Estimated by a model fitted to DFT

formula  space group  case  functional  remark  result
alpha-Al2O3  -  La incorporated on the Al sublattice neighboring Cl at an interstitial site (La_Al–Cl_i)  ML-estimated HSE  -  binding energy (EF = Ev + Eg/2, > 0 is attractive) 0.6 eV
zinc-blende ZnS  -  Hf incorporated on the Zn sublattice neighboring Mg incorporated on the Zn sublattice (Hf_Zn–Mg_Zn)  estimated HSE  -  binding energy (neutral defects, > 0 is attractive) 0.12 eV
rutile TiO2  -  Ge incorporated on the Ti sublattice neighboring Be at an interstitial site (Ge_Ti–Be_i)  ML-HSE  shallow levels aren't counted  trap level Et − Ev (2+/+) 3.1 eV
C-type Y2O3  -  As incorporated on the O sublattice neighboring Ni incorporated on the Y sublattice (As_O–Ni_Y)  surrogate HSE  -  binding energy ((As_O-Ni_Y)^5+ from As_O^5+ + Ni_Y^0, > 0 is attractive) 2.31 eV
zinc-blende GaAs  -  I incorporated on the As sublattice neighboring K at an interstitial site (I_As–K_i)  ML-predicted HSE  shallow levels aren't counted  trap level Et − Ev (3+/+) 0.92 eV
hexagonal La2O3  #164  C incorporated on the O sublattice neighboring Y incorporated on the La sublattice (C_O–Y_La)  surrogate HSE  -  binding energy ((C_O-Y_La)^2+ from C_O^2+ + Y_La^0, > 0 is attractive) 0.53 eV
tungstenite (WS2)  #194  Na incorporated on the W sublattice neighboring C at an interstitial site (Na_W–C_i)  ML-HSE  -  binding energy ((Na_W-C_i)^- from Na_W^2- + C_i^+, > 0 is attractive) 3.13 eV
rutile SnO2  -  V_Sn-mediated Cu_Sn diffusion, -6 charge state  ML-predicted HSE  -  migration barrier 1.89 eV
alpha-quartz GeO2  P3121  S on O's site next to interstitial Na  surrogate HSE  shallow levels aren't counted  trap level Et − Ev (0/-) 4.29 eV
wurtzite ZnO  #186  Cl at an interstitial site neighboring N at an interstitial site (Cl_i–N_i)  estimated HSE  -  binding energy ((Cl_i-N_i)^0 from Cl_i^+ + N_i^-, > 0 is attractive) 1.31 eV
cubic CdTe  -  Co at an interstitial site neighboring O at an interstitial site (Co_i–O_i)  ML-predicted HSE  -  binding energy ((Co_i-O_i)^+ from Co_i^+ + O_i^0, > 0 is attractive) 0.27 eV
MgO  Fm-3m  Cu on Mg's site next to N on O's site  ML-estimated HSE  -  binding energy ((Cu_Mg-N_O)^3+ from Cu_Mg^+ + N_O^2+, > 0 is attractive) 0.96 eV
4H-SiC  #186  H at an interstitial site neighboring vanadium at an interstitial site  estimated HSE  shallow levels aren't counted  trap level Et − Ev (0/-) 3.02 eV
CuAu-I ordered InGaAs2  P-4m2  Be on In's site next to Ge on In's site, an ordered alloy  ML-estimated HSE  -  binding energy ((Be_In-Ge_In)^0 from Be_In^- + Ge_In^+, > 0 is attractive) 0.18 eV
cubic GaSb  -  Li incorporated on the Ga sublattice neighboring Re incorporated on the Ga sublattice (Li_Ga–Re_Ga)  ML-predicted HSE  shallow levels aren't counted  trap depth Ec − Et (0/-) 0.28 eV
zinc-blende GaP  #216  Cu incorporated on the Ga sublattice neighboring La incorporated on the Ga sublattice (Cu_Ga–La_Ga)  ML-estimated HSE  -  binding energy (neutral defects, > 0 is attractive) 0.32 eV
wurtzite AlN  P63mc  As on Al's site next to Sr on Al's site  ML-estimated HSE  shallow levels aren't counted  trap level Et − Ev (-/3-) 5.38 eV
α-quartz SiO2  -  C incorporated on the Si sublattice neighboring P incorporated on the O sublattice (C_Si–P_O)  ML-HSE  shallow levels aren't counted  trap level Et − Ev (0/-) 4.75 eV
diamond cubic Si  Fd-3m  vanadium (V, which isn't a vacancy) on Si's site next to interstitial Fe  surrogate HSE  -  binding energy ((vanadium_Si-Fe_i)^+ from vanadium_Si^0 + Fe_i^+, > 0 is attractive) 0.71 eV
2H-MoS2  P63/mmc  Li on Mo's site next to a vacancy of S  ML-estimated HSE  -  binding energy ((Li_Mo-V_S)^- from Li_Mo^- + V_S^0, > 0 is attractive) 1.55 eV
beta-Ga2O3  -  Mg incorporated on the Ga sublattice neighboring F at an interstitial site (Mg_Ga–F_i)  ML-predicted HSE  -  binding energy ((Mg_Ga-F_i)^- from Mg_Ga^- + F_i^0, > 0 is attractive) 0.47 eV
cubic diamond (C)  -  substitutional S neighboring Na at an interstitial site (S_C–Na_i)  ML-predicted HSE  -  binding energy ((S_C-Na_i)^3+ from S_C^2+ + Na_i^+, > 0 is attractive) -2.32 eV
HfZrO4  #7  Mg incorporated on the Zr sublattice neighboring Si incorporated on the Zr sublattice (Mg_Zr–Si_Zr), an ordered alloy  ML-predicted HSE  shallow levels aren't counted  trap level Et − Ev (+/0) 0.77 eV
fluorite CaF2  -  N incorporated on the F sublattice neighboring Na incorporated on the Ca sublattice (N_F–Na_Ca)  estimated HSE  -  binding energy ((N_F-Na_Ca)^4+ from N_F^3+ + Na_Ca^+, > 0 is attractive) 1.23 eV